A Te atom occupying a Bi lattice site in Bi2Mg2Ba [P-3m1] was studied in ML-r2SCAN+rVV10 with HSE06 band edges (remark: further charges may be stable), where its (+/0) level relative to the valence band maximum equals 1.11 eV.
HfAgYS4 [Imma] (temperature: 300) was studied in ML-r²SCAN, where its Tr(κL)/3 of the isotopically pure material at 300 K (BTE, r2SCAN functional) equals 1.95 W/(m·K).
the crystalline Nb3Au/ZrO2 interface was studied in ML-r²SCAN (remark: a learned potential made the glass; this method failed a lab check), where its effective work function of the metal on the dielectric equals 3.78 eV.
the crystalline W3HfN4/Al2O3 interface, with 7 O/nm² at the interface was studied in ML-r²SCAN (remark: a learned potential made the glass), where its unrelaxed work of separation equals 3.40 J m⁻².
Within ML-r²SCAN, Pt3Li2Ge [R-3m] is found to have a Drude plasma energy ħΩ_p of 4.34 eV.
Within ML-r2SCAN with HSE06 band edges, a film of Zr2Ga on SiGe(100) (remark: this method failed a lab check) is found to have a Schottky barrier height for electrons of 0.46 eV.
Gd2BiO2(001) on a BeTe(110) substrate was studied in ML-r2SCAN+rVV10 (remark: this method failed a lab check), where its W_sep equals 1.50 J m⁻².
Within ML-HSE, ZrCu3O4 [R3m] is found to have an estimated band gap of 0.08 eV.